Properties predicted by machine learning for materials that may not exist (not simulated directly):

ML-DFT-r2SCAN gives a (010)-oriented surface of barium magnesium oxide Ba$_3$MgO$_4$ [Cm, monoclinic] an ionization potential of 3.03 eV.
ML-DFT-r2SCAN gives Cr$_3$Hf on top of amorphous SiO$_2$ (remark: a learned potential made the glass) a work of separation W$_{sep}$ without relaxation of 2.38 J/m².